At the ML-r2SCAN+rVV10 level, amorphous Nb0.65B0.35O2.15 (remark: a learned potential made the glass) shows a formation energy of -2.73 eV per atom.
At the ML-r2SCAN+rVV10 level, amorphous Si0.54Al0.32B0.14O1.77 (remark: a learned potential made the glass) shows a formation energy of -2.95 eV per atom.
At the ML-r2SCAN+rVV10 level, amorphous B40Zr27Si22Al11 oxynitride with 23% N (remark: a learned potential made the glass) shows a formation energy of -2.54 eV per atom.
At the ML-r2SCAN+rVV10 level, amorphous Se64Y29Sn7 oxynitride with 20% N (remark: a learned potential made the glass) shows a formation energy of -1.77 eV per atom.
At the ML-r2SCAN+rVV10 level, amorphous Te0.31Ge0.29Ag0.27S0.13 (remark: a learned potential made the glass) shows a formation energy of -0.01 eV per atom.
According to ML-r2SCAN+rVV10, zirconium tantalum silicon hafnium oxide glass (Ta/(Zr+Ta+Si+Hf) = 0.28, Si/(Zr+Ta+Si+Hf) = 0.26, Hf/(Zr+Ta+Si+Hf) = 0.15) (remark: a learned potential made the glass) has a formation energy of -3.27 eV per atom.
According to ML-r2SCAN+rVV10, amorphous Bi0.68Si0.32O1.66 (remark: a learned potential made the glass) has a formation energy of -1.93 eV per atom.
According to ML-r2SCAN, amorphous Fe44Co24Nb24Si8 (remark: a learned potential made the glass) has a formation energy of 0.01 eV per atom.
According to ML-r2SCAN, amorphous Cr0.38Si0.29Zn0.22Al0.11 (remark: a learned potential made the glass) has a formation energy of 0.09 eV per atom.
According to ML-r2SCAN+rVV10, amorphous Zn0.6B0.24Ga0.11Zr0.05O1.23 (remark: a learned potential made the glass) has a formation energy of -2.02 eV per atom.
According to ML-r2SCAN+rVV10, amorphous Zn0.54Si0.3Ge0.09La0.07O1.42 (remark: a learned potential made the glass) has a formation energy of -2.29 eV per atom.
According to ML-r2SCAN+rVV10, amorphous Zr79Nb12Si9 oxide (remark: a learned potential made the glass) has a formation energy of -3.48 eV per atom.
According to ML-r2SCAN+rVV10, amorphous Ta0.61Mg0.35Al0.04O1.94 (remark: a learned potential made the glass) has a formation energy of -3.05 eV per atom.
According to ML-r2SCAN+rVV10, amorphous Al51Zr19La16Hf14 oxynitride with 34% N (remark: a learned potential made the glass) has a formation energy of -2.75 eV per atom.
At the ML-r2SCAN+rVV10 level, amorphous Sn19As69Te12 (remark: a learned potential made the glass) shows a formation energy of 0.06 eV per atom.
According to ML-r2SCAN+rVV10, amorphous Ti0.82Hf0.18Ox (remark: a learned potential made the glass) has a formation energy of -3.39 eV per atom.